Values estimated by a neural network for real and hypothetical materials (not first-principles results)

compound & space group & case & method & remark & result \\
\hline
W host with H solute at T = 450 K & - & - & ML-r2SCAN & - & Gibbs free energy of grain boundary segregation -1.46 eV \\
Au4GeP10 (11-23) & #160 & - & ML-r2SCAN & - & surface formation energy 0.60 J/m² \\
Ba2Pa2O7 & #74 & evaluated at temperature T = 300 K & ML-r2SCAN & - & kL (no isotope scattering) 1.82 W/(m K) \\
AgMg(110)/corundum-structured In2O3(01−12) stack & - & - & ML-r2SCAN+rVV10 with HSE06 band edges & - & Schottky barrier to the conduction band -0.40 eV \\
Er2Pt/H-terminated diamond(100) Schottky contact & - & - & ML-r2SCAN & - & interface energy per unit area 1.32 J/m² \\
amorphous (Al2O3)0.61(P2O5)0.31(B2O3)0.08 & - & - & ML-r2SCAN+rVV10 & a learned potential made the glass & elastic modulus 90 GPa \\
GdYbV2O8 & I-4m2 & (112) surface & ML-r2SCAN & - & surface formation energy 0.81 J/m² \\
AlSb0.3125As0.6875/AlSb0.375As0.625, strained to InP (001) & - & - & ML-HSE06 + SOC & this method failed a lab check & ΔEv (AlAs0.6875Sb0.3125 relative to AlAs0.625Sb0.375) -0.04 eV \\
cubic SrZrO3(100) contacted by rock-salt NbN(100) & - & - & ML-r2SCAN+rVV10 with HSE06 band edges & this method failed a lab check & Schottky barrier to the conduction band 0.83 eV \\
Dy2CdO2(BH4)2Cl2 (0001) & #147 & - & ML-r2SCAN+rVV10 & - & surface formation energy 0.12 J/m² \\
MgBeSi2P4 & I-42m & - & ML-r2SCAN+rVV10 & - & me* 0.32 mₑ \\
TlHg2Br5 & P21/m & (001) surface & ML-r2SCAN+rVV10 & - & ionization potential 6.67 eV \\
C10H18BiF3NO3PSe & #2 & - & ML-r2SCAN+rVV10 & - & E_form -0.54 eV atom⁻¹ \\
CdZnS2 & Pmn21 & S on Cd's site & ML-HSE06 & further charges may be stable & (1+/0) CTL above the VBM 0.64 eV \\
CaAc2Nd2ZnO8 & #62 & - & ML-r2SCAN & - & static dielectric constant 27.8 \\
N (-111) & #2 & from the bulk band edges & ML-HSE06 & - & ionization potential 8.79 eV \\
AlAs0.5625P0.4375/Al0.5625Ga0.4375P0.8125Sb0.1875 on GaAs(001) & - & - & ML-HSE06 + SOC & this method failed a lab check & ΔEc (Al0.5625Ga0.4375P0.8125Sb0.1875 relative to AlAs0.5625P0.4375) 0.11 eV \\
Pt7Cu/Si(100) Schottky contact, with Ge segregated at the interface & - & - & ML-r2SCAN & - & interface energy per unit area -2.60 J/m² \\
TiIr3/InGaAs2(110) Schottky contact & - & - & ML-r2SCAN with HSE06 band edges & this method failed a lab check & Schottky barrier to the conduction band -0.09 eV \\
Cd3Se2S & Cc & In on Cd's site & ML-HSE06 & further charges may be stable & (0/1-) CTL above the VBM 2.06 eV \\
Na8In3SiPt4 & P3 & - & ML-r2SCAN & - & E_form -0.36 eV atom⁻¹ \\
CoAs/InAlP2(110) Schottky contact & - & - & ML-r2SCAN with HSE06 band edges & this method failed a lab check & Schottky barrier to the conduction band 1.07 eV \\
amorphous Sc40La35Ta25 oxide & - & - & ML-r2SCAN with HSE06's shift & a learned potential made the glass; this method failed a lab check & estimated Tauc optical gap 5.12 eV \\
Pt host with Re solute at T = 700 K & - & - & ML-r2SCAN & - & Gibbs free energy of grain boundary segregation 0.00 eV \\
Y10Ti6Ge3BAs5 & #189 & - & ML-PBEsol + SOC & - & room-temperature resistivity 128 uOhm cm \\
ML HfSe2 supported on ZrSiS & - & - & ML-r2SCAN+rVV10 & - & unrelaxed W_sep 0.27 J/m² \\
Hf4Ag3In & #47 & - & ML-r2SCAN & - & ħω_p 4.24 eV \\
β-Ga0.75Al1.25O3/β-In0.5Al1.5O3, strained to β-Al0.5Ga1.5O3 (001) & - & - & an ML model of a dielectric-dependent hybrid + SOC & this method failed a lab check & ΔEc (β-Al1.5In0.5O3 relative to β-Al1.25Ga0.75O3) -0.36 eV \\
Sr4Sc4C2NO (0001) & #166 & - & an ML model of the study of adsorption in HSE06+D4 (starting from r2SCAN's structures) & - & adsorption energy of sulfur from HSE06 with the D4 dispersion correction -2.98 eV \\
Al2Ti3Si2O13 & #157 & - & ML-r2SCAN & - & mean linear CTE at 300 K 3.4 ppm/K \\
amorphous Ge3Si3Se5S89 & - & - & ML-r2SCAN+D3 & a learned potential made the glass & estimated band gap excluding tail states 2.48 eV \\
RbLiTiS3 & C2/c & - & ML-r2SCAN & - & effective mass of holes 0.87 mₑ \\